{"formula": "In₄Ga₃Sn₂", "sg": "C2/c", "xc": "ML-r²SCAN", "elastic constant (C12) [GPa]": 39}
{"formula": "Ca8Pd2Sb", "sg": "C2/m", "xc": "ML-r²SCAN", "elastic constant (C12) [GPa]": 22}
{"formula": "GeS₂", "sg": "Iba2", "xc": "ML-r2SCAN+rVV10", "elastic constant (C12) [GPa]": 8}
{"formula": "C₁₄H₆Rb₂O₁₈Tb₂", "sg": "P1̄", "xc": "ML-r2SCAN+rVV10", "elastic constant (C12) [GPa]": 26}
{"formula": "TiV₂PdO₈", "sg": "Cc", "xc": "ML-r2SCAN+U", "elastic constant (C12) [GPa]": 65}
{"formula": "Sr₂LaW₉", "sg": "R3̄m", "xc": "ML-r²SCAN", "elastic constant (C12) [GPa]": 111}
{"formula": "Cs₂Tl₃Ir₄Cl₁₂", "sg": "C2/m", "xc": "ML-r2SCAN+U+rVV10", "elastic constant (C12) [GPa]": 17}
{"formula": "Ba₃Ag₂TePt₃Au₂", "sg": "I4/mmm", "xc": "ML-r²SCAN", "elastic constant (C12) [GPa]": 58}
{"formula": "La₃In₂Ga", "sg": "P3̄m1", "xc": "ML-r²SCAN", "elastic constant (C12) [GPa]": 37}
{"formula": "Sc₆Ga₆AgSb", "sg": "Immm", "xc": "ML-r2SCAN+rVV10", "elastic constant (C12) [GPa]": 62}
{"formula": "Cs₄Tb₁₂Se₇S₇N₄", "sg": "C2/m", "xc": "ML-r2SCAN+rVV10", "elastic constant (C12) [GPa]": 28}
{"formula": "ZrCo₄Pt", "sg": "F4̄3m", "xc": "ML-r²SCAN", "elastic constant (C12) [GPa]": 169}
{"formula": "La₆Bi₃TeS₂", "sg": "Cm", "xc": "ML-r²SCAN", "elastic constant (C12) [GPa]": 27}
{"formula": "Tb₃S₄", "sg": "P2", "xc": "ML-r²SCAN", "elastic constant (C12) [GPa]": 48}
{"formula": "Sc₄Zn₂InAl", "sg": "R3̄m", "xc": "ML-r²SCAN", "elastic constant (C12) [GPa]": 50}
{"formula": "La2Al16Sn", "sg": "P4/mmm", "xc": "ML-r²SCAN", "elastic constant (C12) [GPa]": 55}
{"formula": "Th3ScBe2Cu3", "sg": "P4/mmm", "xc": "ML-r²SCAN", "elastic constant (C12) [GPa]": 60}
{"formula": "Zr₃CuAl₃Si₂", "sg": "R3m", "xc": "ML-r²SCAN", "elastic constant (C12) [GPa]": 83}
{"formula": "Ca₂Au₃Ga", "sg": "Cm", "xc": "ML-r²SCAN", "elastic constant (C12) [GPa]": 56}
{"formula": "Mg₂ZnPt₃Si₄", "sg": "C2/m", "xc": "ML-r²SCAN", "elastic constant (C12) [GPa]": 98}
{"formula": "Ba₄Sr₄La₅", "sg": "I4/m", "xc": "ML-r²SCAN", "elastic constant (C12) [GPa]": 8}
{"formula": "Nb2MoAs", "sg": "P4/mmm", "xc": "ML-r²SCAN", "elastic constant (C12) [GPa]": 175}
{"formula": "Mg₁₆O₁₅", "sg": "R3̄m", "xc": "ML-r²SCAN", "elastic constant (C12) [GPa]": 80}
{"formula": "MgGeWO₆", "sg": "P3̄1c", "xc": "ML-r²SCAN", "elastic constant (C12) [GPa]": 143}